| formula | space group | case | theory | formation enthalpy [eV] |
|---|---|---|---|---|
| MoMn2ZnO6 | R3, No. 146 | neutral O vacancy, O-rich | ML-r2SCAN | 4.1 |